Rough figures, taken from calculations and perturbed at random

- low quartz (SiO<sub>2</sub>), Li at an interstitial site next to a S-for-O substitution: approximate HSE06 (remark: S_O–Li_i(+1) is lower with its parts further apart; the host may rearrange around S_O–Li_i(-1)) (−1/+1) thermodynamic transition level above the valence band edge 5.73 eV
- 4H-SiC, Cl-for-C substitution next to a C-on-Si antisite defect: approximate HSE06 (remark: C_Si–Cl_C(-1) can rearrange into a lower defect; C_Si–Cl_C can rearrange into a lower defect) (−1/0) thermodynamic transition level above the valence band edge 3.34 eV
- β-Ga<sub>2</sub>O<sub>3</sub>, Zn-for-Ga substitution next to a Fe-for-Ga substitution: approximate HSE06 (0/+1) thermodynamic transition level above the valence band edge 1.29 eV
- monoclinic HfO2 [P21/c], interstitial H next to interstitial N: approximate HSE06 (remark: H_i–N_i can rearrange into a lower defect) (0/+2) thermodynamic transition level above the valence band edge 2.16 eV
- HfSiO<sub>4</sub> [I4<sub>1</sub>/amd], H at an interstitial site next to a N-for-O substitution: approximate HSE06 (remark: N_O–H_i(+6) may not be converged; the host may rearrange around N_O–H_i(+6)) (+2/+6) thermodynamic transition level above the valence band edge 0.91 eV
- θ-Al<sub>2</sub>O<sub>3</sub>, H at an interstitial site next to an O-site vacancy: approximate HSE06 (remark: the atom fills the vacancy) (−1/+1) thermodynamic transition level above the valence band edge 5.47 eV
- wurtzite AlN, Zr-for-Al substitution next to a Mg-for-Al substitution: approximate HSE06 (−1/0) thermodynamic transition level above the valence band edge 5.37 eV